Estimates, from a fitted model

Columns: ML-estimated φ [eV]; ML-estimated thermal conductivity [W/m·K]
Pt₂Ir₃Fe₃: 4.89 29.0
Si₆Ag₃S₃N₇: 5.38 3.49
GaHg₂CuSe₄: 5.14 1.26
Sm2Si3Zn6C3N14: 4.94 2.46
Zn₀.₃₈Hg₀.₆₂Se: 5.09 0.90
Li0.7Mn0.3: 2.95 18.1
DyTeI: 4.75 1.41
B₅H₆O₂F₂: 5.17 3.03
HgRbC₃N₃O₃: 4.98 1.21
Ni₀.₁₁Co₀.₈₉Cr₂O₄: 5.00 7.8
Zn₀.₀₁₈₄Co₀.₉₀₁₆O: 5.03 9.6
LuSrLiS₃ (P2₁/c, monoclinic): 4.21 2.16
Bi₂SnTiSe₆: 5.42 0.68
TlBi0.3Sb0.7Te2: 4.77 0.78
La₀.₄₆Ca₀.₅₄B₆: 2.78 38.0
Ta2GeTe4: 4.47 1.33